Surrogate-model predictions for possibly hypothetical materials (not simulated directly).

Crystal & Symmetry & Case & Theory & Remark & Result \\
\hline
InSb$_{0.0625}$As$_{0.9375}$–In$_{0.25}$Al$_{0.75}$As$_{0.875}$P$_{0.125}$ heterointerface, strained to In$_{0.75}$Al$_{0.25}$As (001) & - & - & ML-HSE06+SOC & this method failed a lab check & valence band offset (first layer relative to the second layer) 0.4 eV \\
PbSn$_{0.25}$Zr$_{0.75}$O$_{3}$–Ca$_{0.5}$Ba$_{0.5}$TiO$_{3}$ heterointerface, strained to NaTaO$_{3}$ (001) & - & - & an ML model of a dielectric-dependent hybrid+SOC & this method failed a lab check & conduction band offset (second layer relative to the first layer) -0.3 eV \\
Fe$_{2}$GeS$_{2}$O$_{2}$ & Ibam, orthorhombic & - & ML-r²SCAN+U & - & conduction-band effective mass 1.6 m₀ \\
LuSr$_{2}$O$_{4}$ & I4/mmm, tetragonal & - & ML-DFT (r2SCAN) & - & predicted E$_{gap}$ 0.0 eV \\
KVIn3Bi3PtO13 & C2/c & - & ML-DFT (r2SCAN) & without LO-TO splitting & highest Γ-point phonon frequency 712 1/cm \\
B$_{9}$H$_{14}$Cl$_{5}$Cu$_{2}$N & P-1, triclinic & - & ML-r²SCAN+rVV10 & - & conduction-band effective mass 2.6 m₀ \\
SrS (strontium sulfide) & Fm-3m, cubic & Cl incorporated on the S sublattice (ClS) & ML-hybrid DFT (HSE06) & further charges may be stable & (1+/0) CTL above the VBM 3.5 eV \\
AuSrAs$_{2}$ (110) surface & Cmcm, orthorhombic & - & ML-RPBE & - & energy of nitrogen adsorption with the revised Perdew–Burke–Ernzerhof (RPBE) functional 1.1 eV \\
glassy Ge$_{52}$Sb$_{19}$S$_{29}$ & - & - & ML-r²SCAN with HSE06's shift & a learned potential made the glass; this method failed a lab check & predicted Tauc gap energy E$_{T}$ 0.4 eV \\
Nb$_{2}$Ba$_{4}$TeO$_{12}$ & R3m, rhombohedral & K incorporated on the Ba sublattice (KBa), at the allowed chemical potentials that minimize its formation energy & ML-r²SCAN with HSE06 band edges & further charges may be stable & defect formation energy at mid-gap 0.2 eV \\
α-Mg$_{3}$As$_{2}$(110) with a Ni$_{2}$Si(001) overlayer & - & - & ML-r²SCAN+rVV10 with HSE06 band edges & this method failed a lab check & n-SBH 0.5 eV \\
ZrHf$_{2}$O$_{5}$S & P2$_{1}$/c, monoclinic & interstitial O ($\mathrm{O_{i}}$) & ML-hybrid DFT (HSE06) & further charges may be stable & (1+/0) CTL above the VBM 0.3 eV \\
PdInNb$_{4}$C$_{2}$ & P-6m2, hexagonal & - & ML-DFT (r2SCAN) & - & plasma frequency 3.5 eV \\
Ru$_{2}$TiV$_{3}$ (010) surface & Cmmm, orthorhombic & - & ML-DFT (r2SCAN) & - & H adsorption energy (r2SCAN) -1.1 eV \\
FeCo$_{2}$Si/6H-SiC(000-1) Schottky contact & - & - & ML-r²SCAN with HSE06 band edges & this method failed a lab check & n-SBH 1.1 eV \\
Al0.625Ga0.375As/Al0.125Ga0.875As0.5625Sb0.4375 on Ge(110) & - & - & ML-HSE06+SOC & this method failed a lab check & conduction band offset (second layer relative to the first layer) -0.1 eV \\
CaZrO3 & Pnma & N on O's site & ML-hybrid DFT (HSE06) & further charges may be stable & (1+/0) CTL above the VBM 2.0 eV \\
glassy 35.1La$_{2}$O$_{3}$-50SiO$_{2}$-14.9TiO$_{2}$ (mol%) & - & - & an ML model of a learned potential & - & specific mass 4.8 g/cm³ \\
Al$_{3}$Tc on top of amorphous Al$_{2}$O$_{3}$ & - & - & ML-DFT (r2SCAN) & a learned potential made the glass & unrelaxed W$_{ad}$ 1.6 J/m2 \\
CuTe & Cmcm & (100) surface & ML-DFT (r2SCAN) & - & vacuum work function 5.0 eV \\
AlMgFrS$_{3}$ (010) surface & P2$_{1}$/c, monoclinic & - & ML-DFT (r2SCAN) & - & surface energy σ 0.2 J/m2 \\
Fe$_{11}$Cs$_{7}$O$_{20}$ & C2/m, monoclinic & - & ML-r²SCAN+U & - & shear modulus μ 20 GPa \\
δ-NbN(100) on a RuSi(100) substrate & - & - & ML-r²SCAN+rVV10 & this method failed a lab check & interfacial work of separation 2.8 J/m2 \\
Sb(0001) on CoSi(110) (FeSi structure) & - & - & ML-r²SCAN+rVV10 & this method failed a lab check & interfacial work of separation 0.9 J/m2 \\